A fitted model's guesses for known or invented materials (not calculations).

formula & symmetry & case & method & remark & result \\
\hline
Li6Si2SnSe9 & Cmc21 & - & ML-r2SCAN+rVV10 & - & κ$_L$ (avg., isotopically pure, 300 K, r2SCAN-BTE) 2.11 W/m-K \\
orthorhombic Co$_4$InC$_2$ (cobalt indium carbide) & Cmcm, orthorhombic & (100) facet & an ML model of the study of adsorption in HSE06 (starting from r2SCAN's structures) & - & ΔE$_{ads}$(CO) at the HSE06 level -1.80 eV \\
amorphous TiO$_2$/Sc$_2$O$_3$-doped HfO$_2$ (8.5 mol% TiO$_2$ and 6.4 mol% Sc$_2$O$_3$) & - & - & ML-r2SCAN with HSE06's shift & a learned potential made the glass; this method failed a lab check & estimated Tauc band gap 4.50 eV \\
interface of Mg$_{0.9375}$Cd$_{0.0625}$S with ZnSe, (001) orientation, at the in-plane lattice constant of Ge & - & - & ML-HSE06 + SOC & this method failed a lab check & VBO (Cd$_{0.0625}$Mg$_{0.9375}$S − ZnSe) -1.53 eV \\
amorphous Co31B34Fe26Mo9 & - & - & ML-DFT-r2SCAN & a learned potential made the glass; the modulus is about 15% above a fully relaxed glass's & Young's modulus 214 GPa \\
Co3MnO4 & Pmn21 & (010) surface, from the bulk band edges & ML-DFT-r2SCAN & - & ionization energy 4.94 eV \\
RbAsTe2 & I41md & (310) surface & ML-DFT-r2SCAN & - & E$_{surf}$ 0.15 J/m2 \\
monoclinic intermetallic Ru$_3$Rh$_2$ & P2$_1$/m, monoclinic & (103) facet & ML-DFT-r2SCAN & - & workfunction 4.97 eV \\